Throughout this document, values are a machine-learned model's estimates of what the named functional would produce, not calculations or measurements. Some random noise has been added.

The ML-HSE06 data give the Eb for neutral defects (positive means attraction) for B on Si's site next to interstitial Co in zinc-blende SiGe (F-43m, an ordered alloy) as 1.0 eV.
The ML-HSE06 value of the incremental binding energy (separate cluster and interstitial minus the combined complex, all neutral) for diamond cubic silicon containing interstitial Ti attached to the dopant-decorated vacancy GaV is 3.2 eV.
Density functional theory with ML-HSE06 puts the trap binding energy (last interstitial only, all species neutral, positive if trapped) for the defect in diamond cubic Si (Fd-3m) made by adding an extra Fe atom between lattice sites to the vacancy-dopant cluster B3V at about 3.4 eV.
Method: ML-HSE06; property: stepwise interstitial binding energy; structure: an extra Mn atom between lattice sites added to the Mg3V complex in Ge (remark: all defects neutral); value: 2.33 eV.
The ML-HSE06 total complex binding energy (summed formation energies of the neutral constituents minus that of the neutral cluster) for the dopant-decorated vacancy C2B2V in Si-I is 2.5 eV.
If you need the binding energy (positive if they attract) (between neutral defects) for the chromium interstitial next to the vanadium interstitial in Si, ML-HSE06 gives 1.41 eV.
For the interstitial-to-cluster binding energy for the O interstitial attached to a complex of one vacancy and one Bi on adjoining lattice sites in diamond-cubic Ge (Fd-3m) (remark: all defects neutral), the ML-HSE06 value is 1.5 eV.
The ML-HSE06 number for the binding energy (positive if they attract) (between neutral defects) of vanadium on Ge's site next to interstitial W in zinc-blende SiGe (F-43m, an ordered alloy) is 1.9 eV.
Entry for Pt on Ge's site next to Ru on Si's site in zinc-blende SiGe (F-43m, an ordered alloy): ML-HSE06 binding energy (isolated defects minus complex) for neutral defects = 0.3 eV.
The short answer is that the ML-HSE06 binding energy (positive if they attract) (between neutral defects) for a boron–aluminum defect pair (B_i–Al_i) in zinc-blende Si0.5Ge0.5 (atomically ordered alloy) is 2.0 eV.
With exchange and correlation described by ML-HSE06, the binding energy (positive if they attract) (between neutral defects) for a pair made of a Sc-for-Si substitution and a Pd-for-Ge substitution in zinc blende SiGe (F4̄3m, ordered mixed crystal) is 1.63 eV.
The table lists the ML-HSE06 binding energy (positive if they attract) (between neutral defects) for Sr on Si's site next to Zn on Ge's site in zinc-blende SiGe (F-43m, an ordered alloy) as 1.7 eV.
The E_b (neutral defects, positive means attraction) for a beryllium-on-germanium substitution next to an yttrium-on-silicon substitution in zinc-blende Si₀.₅Ge₀.₅ (ordered alloy phase), according to ML-HSE06, is 1.56 eV.
The short answer is that the ML-HSE06 total binding energy (neutral cluster relative to all its separate neutral parts, positive if bound) for a vacancy whose nearest neighbours include three Zn in diamond cubic Si (Fd-3m) is about 5.48 eV.
In ML-HSE06, the binding energy of the complex for neutral pair from neutral constituents (positive = bound) associated with a complex of S at an interstitial site and Ge-site Na in zinc blende Si$_{0.5}$Ge$_{0.5}$ (F$\bar{4}$3m, #216, ordered mixed crystal) is 2.91 eV.
The complex binding energy (neutral defects, isolated defects minus complex) obtained with ML-HSE06 for Re at the Ge position adjacent to interstitial Au in zinc-blende SiGe (ordered alloy) is about 1.1 eV.
The total neutral-cluster binding energy for a vacancy decorated with three P and one Mg on adjacent substitutional sites in diamond-cubic Ge (Fd-3m), according to ML-HSE06, is 6.2 eV.
